A fitted model's guesses for known or invented materials (not simulated directly):

monoclinic Ca12Ni3Sb8S11 [C2/c], (100)-oriented surface, from the bulk band edges by ML-DFT (r2SCAN) => valence band maximum below the vacuum level 3.9 eV
Sr2SnSbAs [P21/m], (10-3) surface, from the bulk band edges by ML-hybrid DFT (HSE06) => valence band maximum below the vacuum level 3.9 eV
orthorhombic rubidium molybdate [Pnma], (100)-oriented surface, from the bulk band edges by ML-DFT (r2SCAN) => valence band maximum below the vacuum level 6.2 eV
triclinic C16H28Cl2N4NiO8 [P-1], (001)-oriented surface, from the bulk band edges by ML-r²SCAN+rVV10 => valence band maximum below the vacuum level 5.3 eV
trigonal magnesium nickel oxide Mg2NiO3 [P-3m1], (10-12)-oriented surface, from the bulk band edges by ML-DFT (r2SCAN) => valence band maximum below the vacuum level 4.9 eV
monoclinic CaB2O4 (calcium metaborate) [P21/c], (001)-oriented surface, from the bulk band edges by ML-DFT (r2SCAN) => valence band maximum below the vacuum level 7.1 eV
cubic niobium ruthenium antimonide NbRuSb [F-43m], (110)-oriented surface, from the bulk band edges by ML-hybrid DFT (HSE06) => valence band maximum below the vacuum level 4.5 eV
orthorhombic ordered SnTe0.25Se0.75 [Pmn21], (210)-oriented surface, from the bulk band edges by ML-r²SCAN+rVV10 => valence band maximum below the vacuum level 4.4 eV
AgY(SO4)2 [C2/m], (101) surface, from the bulk band edges by ML-r²SCAN+U => valence band maximum below the vacuum level 7.2 eV
MnGa2Se4 [C2/m], (100) surface, from the bulk band edges by ML-DFT (r2SCAN) => valence band maximum below the vacuum level 5.2 eV
Y2SO6 [P212121], (010) surface, from the bulk band edges by ML-hybrid DFT (HSE06) => valence band maximum below the vacuum level 8.3 eV
orthorhombic cadmium titanium oxide CdTi2O5 [Pbam], (100)-oriented surface, from the bulk band edges by ML-DFT (r2SCAN) => valence band maximum below the vacuum level 7.1 eV
monoclinic magnesium cadmium nickel oxide Mg8CdNi7O24 [Cc], (110)-oriented surface, from the bulk band edges by ML-r²SCAN+U => valence band maximum below the vacuum level 6.3 eV
orthorhombic Ag2CdSiTe4 [Pmn21], (110)-oriented surface, from the bulk band edges by ML-hybrid DFT (HSE06) => valence band maximum below the vacuum level 5.3 eV
SrMnB2O5 [P21/c], (10-1) surface, from the bulk band edges by ML-DFT (r2SCAN) => valence band maximum below the vacuum level 4.6 eV
tetragonal yttrium bismuth oxide YBiO4 [I41/a], (101)-oriented surface, from the bulk band edges by ML-hybrid DFT (HSE06) => valence band maximum below the vacuum level 7.1 eV
orthorhombic strontium calcium sulfide Sr2CaS3 [Cmcm], (101)-oriented surface, from the bulk band edges by ML-hybrid DFT (HSE06) => valence band maximum below the vacuum level 5.1 eV
triclinic K3B3S10 [P-1], (010)-oriented surface, from the bulk band edges by ML-hybrid DFT (HSE06) => valence band maximum below the vacuum level 5.1 eV
BaCrO4 [Cmcm], (011) surface, from the bulk band edges by ML-hybrid DFT (HSE06) => valence band maximum below the vacuum level 8.1 eV
tetragonal Bi2O3 (bismuth oxide) [P-421c], (101)-oriented surface, from the bulk band edges by ML-DFT (r2SCAN) => valence band maximum below the vacuum level 5.4 eV
Na2GeS3 [Cmc21], (001) surface, from the bulk band edges by ML-hybrid DFT (HSE06) => valence band maximum below the vacuum level 6.1 eV
C8H8CaO8 [P-1], (100) surface, from the bulk band edges by ML-DFT (r2SCAN) => valence band maximum below the vacuum level 6.3 eV
Ge4Sb2S9 [C2/c], (11-2) surface, from the bulk band edges by ML-r²SCAN+rVV10 => valence band maximum below the vacuum level 5.9 eV
monoclinic cesium scandium uranium telluride Cs2Sc2UTe6 [C2/m], (51-1)-oriented surface, from the bulk band edges by ML-r²SCAN+rVV10 => valence band maximum below the vacuum level 4.4 eV